Surrogate-model predictions

crystal  method  remark  work of separation W_sep [J/m2]
SiGe(110)/barium fluoride (111)  ML-r2SCAN+rVV10  -  0.65
calcium zirconate (001)/Bi₂Al₄O₉(010)  ML-r2SCAN+rVV10  -  0.49
Ti₂GaN(0001)/lithium(110)  ML-r2SCAN+rVV10  -  2.25
bismuth ruthenate (110)/Nb₅Te₄(100)  ML-r2SCAN+rVV10  -  1.41
lanthanum monoselenide (100)/scandium digermanide (010)  ML-r2SCAN+rVV10  -  1.84
C2/m NbTe2(20-1) on Fm-3m DyH2(111)  ML-r2SCAN+rVV10  -  1.38
vanadium monoboride (010)/tin dioxide (101)  ML-r2SCAN+rVV10  this method failed a lab check: work of separation  3.75
Pnma SrNbO3(101) on I4/mmm Rb2HgO2(001)  ML-r2SCAN+rVV10  this method failed a lab check: work of separation  3.17
PdCu₃(100)/strontium titanate (100)  ML-r2SCAN+rVV10  this method failed a lab check: work of separation  1.49
Co₂AlSi₂(0001)/MgBe₂N₂(0001)  ML-r2SCAN+rVV10  this method failed a lab check: work of separation  0.74
P42/nmc Nb4O5(100) on I-42d CuAlSe2(110)  ML-r2SCAN+rVV10  this method failed a lab check: work of separation  1.83
germanium(111)/barium chloride (001)  ML-r2SCAN+rVV10  -  0.46
VTc(100)/lanthanum copper oxyselenide (100)  ML-r2SCAN+rVV10  this method failed a lab check: work of separation  2.33
zirconium(0001)/beryllium silicon nitride (100)  ML-r2SCAN+rVV10  this method failed a lab check: work of separation  3.45
I41md NbP(001) on Pm-3m YPd3(100)  ML-r2SCAN+rVV10  -  4.14
platinum(100)/zinc indium selenide (001)  ML-r2SCAN+rVV10  this method failed a lab check: work of separation  1.98
CoSn(20-21)/Pt₃Si(110)  ML-r2SCAN+rVV10  -  3.03
scandium monosilicide (010)/PdGa(110)  ML-r2SCAN+rVV10  -  2.82
nickel(001) bonded to FeSi-structured rhodium silicide (001)  ML-r2SCAN+rVV10  this method has passed no lab check, and failed one on pairs that react  3.79
Sb₂Te(0001)/lead(111)  ML-r2SCAN+rVV10  -  0.53
RbO(001)/thallium bismuth sulfide (0001)  ML-r2SCAN+rVV10  -  0.42
niobium(111)/cobalt monosilicide (111)  ML-r2SCAN+rVV10  -  4.51
Fm-3m Ca(100) on R-3m RbYS2(10-11)  ML-r2SCAN+rVV10  this method failed a lab check: work of separation  0.46
YCo₅(0001)/ferric oxide (0001)  ML-r2SCAN+rVV10  this method failed a lab check: work of separation  2.49